Estimated by a model fitted to DFT

When Ge migration by the vacancy mechanism in CaF2 (space group Fm-3m) (fluorite-type, on Ca's site, paired with a vacancy of Ca, charge 0) is calculated with estimated r2SCAN, the migration barrier is 2.02 eV.
We ran ML-estimated r2SCAN on Si-vacancy-assisted migration of Si-site Sn in SiC (silicon carbide) (space group #186) (4H, q=-1) and found that its migration barrier is 3.67 eV.
We ran surrogate HSE06 on Re hopping between interstitial positions in Si2N2O (disilicon dinitride oxide) (space group #36) (orthorhombic, q=+1) and found that its migration barrier is 0.86 eV.
We ran estimated HSE06 on Ru hopping between interstitial positions in GaP (gallium phosphide) (space group #216) (zinc-blende, q=+4) and found that its migration barrier is 2.02 eV.
When P migration by the interstitial mechanism in SiO2 (space group P3221) (α-quartz, charge +5) is calculated with ML-estimated r2SCAN, the migration barrier is 1.44 eV.
We ran surrogate HSE06 on Zr hopping between interstitial positions in GaAs (gallium arsenide) (space group #216) (zinc-blende, q=+4) and found that its migration barrier is 2.14 eV.
We ran estimated r2SCAN on Bi hopping between interstitial positions in BN (boron nitride) (space group #194) (hexagonal, q=+2) and found that its migration barrier is 0.58 eV.
We ran ML-HSE06 on Fe hopping between interstitial positions in SnO2 (tin dioxide) (space group #136) (rutile, q=+2) and found that its migration barrier is 0.59 eV.
We ran ML-estimated r2SCAN on B migration by the interstitial mechanism in ZnTe (space group F-43m) (zinc-blende, charge +3) and found that its migration barrier is 0.77 eV.
We ran ML-predicted HSE06 on N-vacancy-assisted migration of N-site Te in Si3N4 (silicon nitride) (space group #176) (β-phase, q=+2) and found that its migration barrier is 4.93 eV.
When Zr hopping between interstitial positions in Si (silicon) (space group #227) (diamond-cubic, q=+1) is calculated with estimated HSE06, the migration barrier is 2.36 eV.
We ran ML-predicted HSE06 on Cr hopping between interstitial positions in AlN (aluminum nitride) (space group #186) (wurtzite, q=+1) and found that its migration barrier is 2.1 eV.
We ran ML-r2SCAN on Re hopping between interstitial positions in MgO (magnesium oxide) (space group #225) (rock-salt, q=+3) and found that its migration barrier is 1.86 eV.
We ran ML-predicted HSE06 on Ru hopping between interstitial positions in In2O3 (indium(III) oxide) (space group #206) (bixbyite, q=+3) and found that its migration barrier is 1.71 eV.
We ran ML-HSE06 on Mn hopping between interstitial positions in Al2O3 (aluminum oxide) (space group #12) (θ-phase, q=+3) and found that its migration barrier is 0.94 eV.
When Te hopping between interstitial positions in Ga2O3 (gallium(III) oxide) (space group #12) (β-phase, q=+6) is calculated with estimated HSE06, the migration barrier is 2.41 eV.
When Ge hopping between interstitial positions in ZrO2 (zirconium dioxide) (space group #137) (tetragonal, q=0) is calculated with surrogate HSE06, the migration barrier is 1.25 eV.
When Lu hopping between interstitial positions in LiTaO3 (lithium tantalate) (space group #161) (rhombohedral, q=+1) is calculated with estimated r2SCAN, the migration barrier is 1.88 eV.
When N-vacancy-assisted migration of N-site Mg in TaN (tantalum nitride) (space group #187) (WC-type) is calculated with ML-r2SCAN, the migration barrier is 4.63 eV.
When Ru migration by the interstitial mechanism in InP (space group F-43m) (zinc-blende, charge +2) is calculated with estimated r2SCAN, the migration barrier is 1.29 eV.
When C hopping between interstitial positions in La2O3 (lanthana) (space group #164) (hexagonal, q=0) is calculated with ML-r2SCAN, the migration barrier is 1.64 eV.
When Mg migration by the vacancy mechanism in Au (space group Fm-3m) (fcc, on Au's site, paired with a vacancy of Au) is calculated with surrogate r2SCAN, the migration barrier is 0.55 eV.
We ran estimated r2SCAN on Fe hopping between interstitial positions in TiO2 (titanium dioxide) (space group #141) (anatase, q=+2) and found that its migration barrier is 0.81 eV.
We ran ML-predicted HSE06 on Pd migration by the interstitial mechanism in AlAs (space group F-43m) (zinc-blende, charge +1) and found that its migration barrier is 0.4 eV.
We ran ML-estimated HSE06 on B hopping between interstitial positions in Cu2O (copper(I) oxide) (space group #224) (cuprite, q=-1) and found that its migration barrier is 1.24 eV.
We ran surrogate r2SCAN on Cr migration by the interstitial mechanism in LaAlO3 (space group R-3c) (rhombohedral, charge +1) and found that its migration barrier is 1.64 eV.
When vanadium hopping between interstitial positions in SnO (tin monoxide) (space group #129) (tetragonal, q=+3) is calculated with surrogate HSE06, the migration barrier is 0.89 eV.
When C-vacancy-assisted migration of C-site As in TiC (titanium carbide) (space group #225) (rock-salt) is calculated with estimated r2SCAN, the migration barrier is 4.91 eV.
When Ti migration by the vacancy mechanism in Ge (space group Fd-3m) (diamond-cubic, on Ge's site, paired with a vacancy of Ge, charge -2) is calculated with ML-r2SCAN, the migration barrier is 1.21 eV.
When Cl migration by the vacancy mechanism in Y2O3 (space group Ia-3) (bixbyite, on O's site, paired with a vacancy of O, charge +1) is calculated with surrogate r2SCAN, the migration barrier is 2.66 eV.
We ran ML-r2SCAN on vanadium migration by the interstitial mechanism in YOF (space group R-3m) (rhombohedral, charge +2) and found that its migration barrier is 2.07 eV.
When W hopping between interstitial positions in CdTe (cadmium telluride) (space group #216) (zinc-blende, q=+3) is calculated with surrogate r2SCAN, the migration barrier is 1.2 eV.